Estimates for ideal, clean interfaces

At the surrogate r2SCAN+rVV10 level, a film of platinum(II) sulfide (100) on indium monoselenide (0001) (P-6m2) shows a separation work of 0.67 J m⁻².
According to surrogate r2SCAN+rVV10, Pbcn W2C(010) on P63/mmc Ti2GaC(0001) has a separation work of 5.13 J m⁻².
At the surrogate r2SCAN+rVV10 level, a film of titanium(0001) on Zr5Te4(110) shows a separation work of 2.3 J m⁻².
According to surrogate r2SCAN+rVV10, a film of tantalum dioxide (100) on trimolybdenum silicide (100) has a separation work of 2.75 J m⁻².
At the surrogate r2SCAN+rVV10 level, P-4m2 AlInP2(100) [zincblende (110)] on I4/m CsAgO(110) shows a separation work of 0.46 J m⁻².
At the surrogate r2SCAN+rVV10 level, a film of copper disulfide (110) on fcc cobalt(110) shows a separation work of 3.07 J m⁻².
According to surrogate r2SCAN+rVV10, a film of LaPt2(100) on AuSn(10-10) has a separation work of 2.44 J m⁻².
At the surrogate r2SCAN+rVV10 level, a film of indium phosphide (110) on InGaP2(100) [zincblende (110)] shows a separation work of 1.85 J m⁻².
At the surrogate r2SCAN+rVV10 level, Fm-3m Co2MnSn(100) on Pnma Sb2Se3(101) (remark: this method failed a lab check: work of separation) shows a separation work of 2.24 J m⁻².
At the surrogate r2SCAN+rVV10 level, a film of cobalt digermanide (110) on CaZn2As2(10-11) (remark: this method failed a lab check: work of separation) shows a separation work of 1.19 J m⁻².
At the surrogate r2SCAN+rVV10 level, a film of strontium hafnate (010) on antimony selenide (100) shows a separation work of 0.5 J m⁻².
According to surrogate r2SCAN+rVV10, a film of YGe3(010) on germanium(100) (remark: this method failed a lab check: work of separation) has a separation work of 2.41 J m⁻².
At the surrogate r2SCAN+rVV10 level, a film of SrMg2As2(10-11) on IGZO(11-20) shows a separation work of 1.23 J m⁻².
According to surrogate r2SCAN+rVV10, a film of lutetium tantalate (010) on cubic zinc sulfide (111)A has a separation work of 0.41 J m⁻².
According to surrogate r2SCAN+rVV10, a film of tungsten diphosphide (021) on barium disilicate (100) (remark: this method failed a lab check: work of separation) has a separation work of 0.48 J m⁻².
According to surrogate r2SCAN+rVV10, Pm-3m MgPd(110) on Fm-3m NaI(100) (remark: this method failed a lab check: work of separation) has a separation work of 0.47 J m⁻².
At the surrogate r2SCAN+rVV10 level, a film of magnesium(0001) on calcium bromide (010) (remark: this method failed a lab check: work of separation) shows a separation work of 0.15 J m⁻².
According to surrogate r2SCAN+rVV10, a film of iridium(100) on YCo5(10-10) has a separation work of 5.19 J m⁻².
According to surrogate r2SCAN+rVV10, a film of NbGa3(101) on Zr2Ni(211) has a separation work of 3.6 J m⁻².
At the surrogate r2SCAN+rVV10 level, a film of copper monotelluride (001) on tetragonal molybdenum dioxide (101) shows a separation work of 0.62 J m⁻².
At the surrogate r2SCAN+rVV10 level, a film of Hf3Si2(100) on niobium phosphide (103) shows a separation work of 3.2 J m⁻².
At the surrogate r2SCAN+rVV10 level, a film of palladium monogermanide (011) on silver tetrafluoroaurate (100) (remark: this method failed a lab check: work of separation) shows a separation work of 1.73 J m⁻².
At the surrogate r2SCAN+rVV10 level, Fm-3m Tl2PtCl6(111) on Imma Ca3GeO(110) shows a separation work of 2.18 J m⁻².
According to surrogate r2SCAN+rVV10, a film of tantalum triselenide (10-2) on niobium(110) has a separation work of 2.73 J m⁻².
At the surrogate r2SCAN+rVV10 level, osmium(0001) deposited on Si-terminated trimolybdenum silicide (110) (A15 type) (remark: this method has passed no lab check, and failed one on pairs that react) shows an ideal work of separation (W_sep) of 5.07 J m⁻².
At the surrogate r2SCAN+rVV10 level, P-3m1 SnSe2(0001) on Pnnm OsSb2(010) shows a separation work of 0.32 J m⁻².
According to surrogate r2SCAN+rVV10, Cmc21 Ag2GeS3(110) on P63mc InN(0001)A has a separation work of 1.63 J m⁻².
According to surrogate r2SCAN+rVV10, P-3m1 TiSe2(0001) on P41212 SiO2(001) (remark: this method failed a lab check: work of separation) has a separation work of 0.28 J m⁻².
At the surrogate r2SCAN+rVV10 level, a film of NiSi3P4(102) on zirconium trisulfide (001) shows a separation work of 0.26 J m⁻².
According to surrogate r2SCAN+rVV10, zinc(0001) deposited on yttrium orthosilicate (001) (X2 oxyorthosilicate type) (remark: this method failed a lab check: a work of adhesion's change between two substrates) has an ideal work of separation (W_sep) of 0.83 J m⁻².
At the surrogate r2SCAN+rVV10 level, a film of V3B2(100) on germanium selenide (100) (remark: this method failed a lab check: work of separation) shows a separation work of 3.33 J m⁻².
At the surrogate r2SCAN+rVV10 level, a film of Co2FeAl(111) on CuAu(110) shows a separation work of 3.22 J m⁻².